# Estimates from a network trained on simulations for possibly hypothetical materials

Calculations on O6Pa2Pr (space group #71) with ML-r²SCAN (remark: 4f levels left out) yield a predicted band gap of 0.00 eV.
Calculations on a N_{S} center in Ag2Al2S3Se (space group #5) with ML-HSE06 (remark: further charges may be stable) yield a transition level above valence band (0/-1) of 0.61 eV.
With ML-r²SCAN, we obtain for the (111) surface of Ga2MnGe (space group Fm-3m) a work function of 4.37 eV.
With ML-r²SCAN, we obtain for GeI3La3 (space group #25) a predicted band gap of 0.00 eV.